Machine-learning estimates (not first-principles results).

formula & space group & case & method & result \\
\hline
C15H14BrFO3 & P-1 & - & ML-r²SCAN+rVV10 & estimated direct band gap 3.20 eV \\
Fe2AuGaTe4 & I-42m, no. 121 & calculated at 300 K & ML-r²SCAN+rVV10 & upper cut-off frequency enclosing 50% of the integrated spectral thermal conductivity κ(ω) 25.6 1/cm \\
Sc16Zn3Ga2Sn6 & C2/m, no. 12 & - & ML-DFT (r2SCAN) & position of the lowest plasmon resonance 14.1 eV \\
ordered SmAgSe0.8S1.2 & P43212, no. 96 & - & ML-r²SCAN+rVV10 shifted to the HSE06 gap & direct-transition absorption onset at α = 10 × 10⁴ cm⁻¹ 2.99 eV \\
Mn5CO12 & Cmmm & - & ML-hybrid DFT (HSE06) & energy by which FM order is favored over the best competing order -13 meV per magnetic atom \\
Mo19Si5 & Pmmm, no. 47 & - & ML-DFT (r2SCAN) & luminous transmittance T_lum for a 10 nm thin film 12.3 % \\
Ba4Ca7SnIr3Pt4 & P-4m2, no. 115 & - & ML-DFT (r2SCAN) & Young's modulus 53 GPa \\
AgAuBeIn & C2/c, no. 15 & - & ML-DFT (r2SCAN) & luminous transmittance T_lum for a 10 nm thin film 19.1 % \\
CaGdLuO4 & Pnma, no. 62 & - & ML-DFT (r2SCAN) & vibrational Helmholtz energy A_vib at 600 K -78 meV per atom \\
CsAs7 & P-1, no. 2 & - & ML-r²SCAN+rVV10 and r²SCAN & ν of the strongest IR band 195 1/cm \\
Cd(AsF6)Cl & C2, no. 5 & - & ML-DFT (r2SCAN) & estimated smallest direct gap including spin–orbit coupling (SOC) 3.80 eV \\
Sr3InRhO6 & R-3c, no. 167 & - & ML-r²SCAN+U and HSE06 & electronic part of the polarisability (αel) 18.6 Å³ per formula unit \\
NaSbGeF6 & C2/m, no. 12 & - & ML-DFT (r2SCAN) & estimated smallest direct gap including spin–orbit coupling (SOC) 4.63 eV \\
ordered Cd0.5Zn0.5As2 & P21/c, no. 14 & - & ML-r²SCAN shifted to the HSE06 gap & refractive index in the long-wavelength limit 3.37 \\
La2WCrC3 & Cm, no. 8 & - & ML-DFT (r2SCAN) & ρ0λ along the best axis 20.7 ×10⁻¹⁶ Ω m² \\
Pd3In & Pm-3m, no. 221 & - & ML-DFT (r2SCAN) & DOS(EF) (with SOC) 0.71 per eV per atom \\